Surrogate-model predictions

crystal, theory, remark, result
Fm-3m LaMg₃ (110) on top of F-43m CdSe (110), ML-r²SCAN+rVV10, this method failed a lab check: work of separation, ideal work of separation (W_sep) 1.37 J/m2
P6₃/mmc Ti₃AlC₂ (0001) on top of P6₃/mmc Zn (0001), ML-r²SCAN+rVV10, -, ideal work of separation (W_sep) 3.16 J/m2
Cmcm YGe₃ (010) on top of Fd-3m ZrW₂ (100), ML-r²SCAN+rVV10, -, ideal work of separation (W_sep) 4.56 J/m2
Fd-3m YIr₂ (110) on top of F-43m InP (110), ML-r²SCAN+rVV10, this method failed a lab check: work of separation, ideal work of separation (W_sep) 2.61 J/m2
Fm-3m Pt (111) on top of P-3m1 Ta₂C (01-11), ML-r²SCAN+rVV10, -, ideal work of separation (W_sep) 4.77 J/m2
Cmcm TiSi₂ (021) on top of Fm-3m Ag (110), ML-r²SCAN+rVV10, -, ideal work of separation (W_sep) 1.97 J/m2
P63/mmc Ti2AlC(0001) on P63mc BeO(0001)A, ML-r²SCAN+rVV10, this method failed a lab check: work of separation, ideal work of separation (W_sep) 3.14 J/m2
I-43d Cu₁₅Si₄ (100) on top of Fm-3m SrS (100), ML-r²SCAN+rVV10, this method failed a lab check: work of separation, ideal work of separation (W_sep) 0.95 J/m2
P4/nmm LaOF (001) on top of I4/m Ba₂CaWO₆ (110), ML-r²SCAN+rVV10, -, ideal work of separation (W_sep) 1.3 J/m2
P6₃/mcm Zr₅Al₃C (0001) on top of Pnma SnSe (100), ML-r²SCAN+rVV10, this method failed a lab check: work of separation, ideal work of separation (W_sep) 1.92 J/m2
Fm-3m Li3Sb(100) on Pmn21 Te2SO7(010), ML-r²SCAN+rVV10, -, ideal work of separation (W_sep) 1.24 J/m2
Ag(001) on Li2CO3(001) (zabuyelite structure), ML-r²SCAN+rVV10, this method failed a lab check: a work of adhesion's change between two substrates, separation work 0.41 J/m2
Pm-3m Ba₃SnO (110) on top of F-43m AlAs (110), ML-r²SCAN+rVV10, this method failed a lab check: work of separation, ideal work of separation (W_sep) 0.9 J/m2
Im-3m Li (100) on top of I4/mmm Y₂BiO₂ (103), ML-r²SCAN+rVV10, -, ideal work of separation (W_sep) 1.16 J/m2
P6₃/mmc Zr (10-11) on top of Pnma InSbS₃ (001), ML-r²SCAN+rVV10, this method failed a lab check: work of separation, ideal work of separation (W_sep) 3.5 J/m2
Pm-3m Fe₄N (100) on top of F-43m InAs (100), ML-r²SCAN+rVV10, this method failed a lab check: work of separation, ideal work of separation (W_sep) 2.8 J/m2
P-6m2 MoP (10-10) on top of Pnma PbBr₂ (100), ML-r²SCAN+rVV10, this method failed a lab check: work of separation, ideal work of separation (W_sep) 0.42 J/m2
P63/mmc Zn(0001) on P4/mmm CuAu(101), ML-r²SCAN+rVV10, -, ideal work of separation (W_sep) 2.09 J/m2
P63/mmc NiSb(0001) on Pa-3 PdSb2(100), ML-r²SCAN+rVV10, -, ideal work of separation (W_sep) 2.23 J/m2
Be (0001)/BaF₂ (111) interface, ML-r²SCAN+rVV10, this method failed a lab check: a work of adhesion's change between two substrates, separation work 0.56 J/m2
Pnnm CuSe2(101) on Pm-3m CoAl(110), ML-r²SCAN+rVV10, -, ideal work of separation (W_sep) 1.95 J/m2
Cmcm ScGe₂ (021) on top of Fddd Ag₂SO₄ (011), ML-r²SCAN+rVV10, this method failed a lab check: work of separation, ideal work of separation (W_sep) 1.38 J/m2
Fm-3m LaMg3(110) on I-42d CuGaS2(110), ML-r²SCAN+rVV10, this method failed a lab check: work of separation, ideal work of separation (W_sep) 1.8 J/m2
P-3m1 Ti2O(01-11) on Pm-3m YAg(110), ML-r²SCAN+rVV10, -, ideal work of separation (W_sep) 2.15 J/m2